Machine-learning estimates, not calculations

compound	functional	remark	work of separation [J/m²]
trigonal Nd₂O₂Se(0001) with a B2 HoRh(100) overlayer	ML-estimated r2SCAN+rVV10	this method failed a lab check: work of separation	1.83
tetragonal AlInAs₂(001) [zincblende (100)] with a rock-salt MgO(100) overlayer	ML-estimated r2SCAN+rVV10	-	0.64
cubic Ca₃BiN(110) with a cubic V₃Si(110) overlayer	ML-estimated r2SCAN+rVV10	this method failed a lab check: work of separation	2.58
tetragonal TiAl(110) with a cubic Ir(111) overlayer	ML-estimated r2SCAN+rVV10	-	5.31
cubic InAs(111)A with an α-Ga(001) overlayer	ML-estimated r2SCAN+rVV10	this method failed a lab check: work of separation	1.27
fcc Al(100) with a cubic LuRh₂(110) overlayer	ML-estimated r2SCAN+rVV10	-	4.27
tetragonal LaCuOS(102) with a tetragonal MnAl(001) overlayer	ML-estimated r2SCAN+rVV10	this method failed a lab check: work of separation	1.79
I4/mmm In(110) on Fm-3m CaF2(111)	ML-estimated r2SCAN+rVV10	this method failed a lab check: work of separation	0.27
antiperovskite Sr₃BiN(100) with a hexagonal ZrNi₃(101̄0) overlayer	ML-estimated r2SCAN+rVV10	this method failed a lab check: work of separation	1.82
Fm-3m NiSi2(111) on Pm-3m ScAl3(111)	ML-estimated r2SCAN+rVV10	-	2.13
La(001) coating on LaGaO₃(120)	ML-estimated r2SCAN+rVV10	this method failed a lab check: a work of adhesion's change between two substrates	2.25
P-3m1 TiSe2(0001) on I4/mmm In(101)	ML-estimated r2SCAN+rVV10	-	0.62
P213 RhSi(100) on C2/m TaSb2(10-1)	ML-estimated r2SCAN+rVV10	-	1.34
P63mc Ru7B3(10-10) on I4/mmm ZrH2(101)	ML-estimated r2SCAN+rVV10	-	3.62
orthorhombic Ba₂ZnAs₂(010) with an orthorhombic InOF(011) overlayer	ML-estimated r2SCAN+rVV10	-	1.38
P-6m2 NbN(10-10) on F-43m AlAs(110)	ML-estimated r2SCAN+rVV10	this method failed a lab check: work of separation	1.06
cubic GaAs(110) with a trigonal SrMg₂Sb₂(0001) overlayer	ML-estimated r2SCAN+rVV10	-	0.69
hexagonal K₃P(101̄0) with a hexagonal Pm(0001) overlayer	ML-estimated r2SCAN+rVV10	this method failed a lab check: work of separation	0.66
rhombohedral RbHoS₂(101̄4) with an orthorhombic Y₃TaO₇(110) overlayer	ML-estimated r2SCAN+rVV10	-	0.85
orthorhombic LaInO₃(110) with a monoclinic MoO₂(101̄) overlayer	ML-estimated r2SCAN+rVV10	this method failed a lab check: work of separation	1.3
P21/c MoO2(10-1) on Fd-3m Co3O4(111)	ML-estimated r2SCAN+rVV10	this method failed a lab check: work of separation	1.26
Pm-3m ZrIr3(100) on Pm-3m Rb3AuO(110)	ML-estimated r2SCAN+rVV10	this method failed a lab check: work of separation	0.71
bcc Na(111) with a monoclinic CuAl(001) overlayer	ML-estimated r2SCAN+rVV10	-	1.43
tetragonal Hf₂Si(001) with a tetragonal Nb₄N₅(001) overlayer	ML-estimated r2SCAN+rVV10	-	3.85